Estimates, from a fitted model

# ML-estimated atomic volume Ω [Å³/atom]; ML-estimated formation enthalpy [eV/atom]; ML-estimated bulk modulus [GPa]
Ca6Fe23: 15.34 0.06 90
KCuAsO4: 14.91 -1.5 43
AsSe2: 26.0 -0.11 17
GaMnV: 13.67 -0.26 130
H20C20S12IF6 (P-1): 13.29 -0.15 10
PdNi2S4: 16.08 -0.44 100
CuEuGdO3: 15.03 -2.8 100
Ag2Br6Ni7P8: 18.69 -0.46 47
Ti0.99Lu0.01Pt: 15.89 -0.8 190
Br9Cs2GaS: 35.8 -1.0 10
Ce5Pt3 (I4/mcm, #140): 26.2 -1.0 63
Be24CaMo2: 9.39 -0.11 130
AlF2H3OSi7: 16.34 -0.8 44
B4OsRe: 9.04 -0.37 360
InP0.85Sb0.15 (F-43m, #216): 26.6 -0.31 65
RbBiCl6: 30.4 -1.1 12